Estimated by a model fitted to DFT

[ML-HSE06] alpha-quartz silicon(IV) oxide in P3_221, Ga(Si)-Sn(Si): pairing energy for Ga(Si)^{-} + Sn(Si)^{-} → (Ga(Si)-Sn(Si))^{2-} (isolated defects minus complex) = -1.11 eV
[ML-HSE06] theta-aluminum(III) oxide, N(O)-Re(Al): pairing energy for neutral pair from neutral constituents (isolated defects minus complex) = 2.74 eV
[ML-predicted HSE06] cubic diamond (carbon), B(C)-N(i): pairing energy for B(C)^{-} + N(i)^{+} + h⁺ → (B(C)-N(i))^{+} (isolated defects minus complex) = 2.15 eV
[ML-HSE06] zinc-blende GaAs in F-43m, Nb on Ga's site next to Si on As's site: pairing energy for Nb(Ga)^{0} + Si(As)^{-} → (Nb(Ga)-Si(As))^{-} (isolated defects minus complex) = 0.07 eV
[ML-HSE06] GaN (gallium mononitride), F(i)-Ga(i): pairing energy for F(i)^{-} + Ga(i)^{3+} → (F(i)-Ga(i))^{2+} (isolated defects minus complex) = 2.25 eV
[estimated HSE06] Si (elemental silicon), P(Si)-Cr(i): pairing energy for EF = Ev + Eg/2 (isolated defects minus complex) = -0.44 eV
[estimated HSE06] bixbyite scandium sesquioxide, Re(Sc)-Li(i): pairing energy for Re(Sc)^{+} + Li(i)^{+} → (Re(Sc)-Li(i))^{2+} (isolated defects minus complex) = -0.1 eV
[ML-predicted HSE06] rutile titanium(IV) oxide in P4_2/mnm, Be(Ti)-Ti(O): pairing energy for neutral pair from neutral constituents (isolated defects minus complex) = 5.98 eV
[ML-estimated HSE06] baddeleyite-type hafnium(IV) oxide, Ca(Hf)-Na(Hf): pairing energy for neutral pair from neutral constituents (isolated defects minus complex) = 1.13 eV
[ML-estimated HSE06] 4H-carborundum, Sn incorporated on the Si sublattice complexed with vanadium incorporated on the Si sublattice: pairing energy for n-type limit, EF = Ec (isolated defects minus complex) = 0.02 eV
[ML-predicted HSE06] HfZrO4 (hafnium zirconate) in Pc, Sb(Hf)-O(i), ordered arrangement of the alloy atoms: pairing energy for Sb(Hf)^{-} + O(i)^{2-} → (Sb(Hf)-O(i))^{3-} (isolated defects minus complex) = 0.34 eV
[ML-HSE06] fluorite calcium difluoride, In(Ca)-K(i): pairing energy for In(Ca)^{-} + K(i)^{-} → (In(Ca)-K(i))^{2-} (isolated defects minus complex) = 0.43 eV
[estimated HSE06] InP (indium monophosphide), Ti(In)-C(i): pairing energy for EF = Ev + Eg/2 (isolated defects minus complex) = 0.66 eV
[surrogate HSE06] cubic Y2O3 in Ia-3, Li on Y's site next to a vacancy of Y: pairing energy for Li(Y)^{2-} + V(Y)^{-} → (Li(Y)-V(Y))^{3-} (isolated defects minus complex) = 0.56 eV
[ML-estimated HSE06] monoclinic ZrO2 in P21/c, Ga on O's site next to Nb on Zr's site: pairing energy for Ga(O)^{0} + Nb(Zr)^{+} → (Ga(O)-Nb(Zr))^{+} (isolated defects minus complex) = 0.85 eV
[estimated HSE06] MgO (magnesium monoxide), La(Mg)-Sn(Mg): pairing energy for n-type limit, EF = Ec (isolated defects minus complex) = 0.94 eV
[estimated HSE06] bixbyite In2O3 in Ia-3, Be on In's site next to a vacancy of In: pairing energy for Be(In)^{-} + V(In)^{0} → (Be(In)-V(In))^{-} (isolated defects minus complex) = 0.62 eV
[ML-HSE06] diamond-cubic Ge in Fd-3m, C on Ge's site next to Te on Ge's site: pairing energy for C(Ge)^{0} + Te(Ge)^{2+} + e⁻ → (C(Ge)-Te(Ge))^{+} (isolated defects minus complex) = 0.17 eV
[ML-predicted HSE06] beta-gallium sesquioxide, Be(Ga)-Nb(Ga): pairing energy for EF = Ev + Eg/2 (isolated defects minus complex) = 1.11 eV
[surrogate HSE06] zinc-blende SiGe in F-43m, C on Ge's site next to interstitial Mn, an ordered alloy: pairing energy for EF = Ev + Eg/2 (isolated defects minus complex) = 0.29 eV
[ML-estimated HSE06] Si2N2O in Cmc21, Li on Si's site next to Na on Si's site: pairing energy for Li(Si)^{-} + Na(Si)^{-} → (Li(Si)-Na(Si))^{2-} (isolated defects minus complex) = 1.7 eV
[ML-predicted HSE06] ZnO (zinc monoxide), Be(Zn)-Cu(Zn): pairing energy for Be(Zn)^{0} + Cu(Zn)^{+} → (Be(Zn)-Cu(Zn))^{+} (isolated defects minus complex) = 0.13 eV
[surrogate HSE06] zinc-blende ZnS in F-43m, Ti on Zn's site next to interstitial Be: pairing energy for p-type limit, EF = Ev (isolated defects minus complex) = -1.63 eV
[estimated HSE06] AlN (aluminium nitride), Ca(Al)-Mn(i): pairing energy for neutral pair from neutral constituents (isolated defects minus complex) = 3.21 eV